tetragonal ScAu2Si2 (P4/nmm) by ML-r2SCAN meta-GGA → interband ε2 (1.5 eV) 24.6
tetragonal RhPdPtSb (P4/nmm) by ML-r2SCAN meta-GGA → interband ε2 (1.5 eV) 24.3
trigonal Pt3Sn2Au (P-3m1) by ML-r2SCAN meta-GGA → interband ε2 (1.5 eV) 19.3
cubic Sc11Ir4 (Fd-3m) by ML-r2SCAN meta-GGA → interband ε2 (1.5 eV) 19.2
tetragonal MoMn2Cu9 (P4/mmm) by ML-r2SCAN meta-GGA → interband ε2 (1.5 eV) 31.3
orthorhombic Ca3Ir2Zn9 (Immm) by ML-r2SCAN meta-GGA → interband ε2 (1.5 eV) 23.8
hexagonal ZrTi5Sn3 (P6_3/mcm) by ML-r2SCAN meta-GGA → interband ε2 (1.5 eV) 24.5
tetragonal Zr14Sc8CrSi2Ge (P4/mmm) by ML-r2SCAN meta-GGA → interband ε2 (1.5 eV) 28.5
Ta3Mn3GeRh2 (Pnma) by ML-r2SCAN meta-GGA → interband ε2 (1.5 eV) 33.3
cubic Cu3YSe4 (P-43m) by ML-r2SCAN meta-GGA → interband ε2 (1.5 eV) 1.44
RhIn6V2 (P2/m) by ML-r2SCAN+rVV10 → interband ε2 (1.5 eV) 32.0
tetragonal SrNi4Pd8 (I4/mmm) by ML-r2SCAN meta-GGA → interband ε2 (1.5 eV) 26.1
hexagonal Ta5Sn2Pt2S9 (P6/mmm) by ML-r2SCAN+rVV10 → interband ε2 (1.5 eV) 11.4
orthorhombic Mn3SnRu3Pt (Fmm2) by ML-r2SCAN meta-GGA → interband ε2 (1.5 eV) 35.4
tetragonal CoIr4Al5 (P4/mmm) by ML-r2SCAN meta-GGA → interband ε2 (1.5 eV) 18.3
orthorhombic Al6C4Co (Cmcm) by ML-r2SCAN meta-GGA → interband ε2 (1.5 eV) 8.0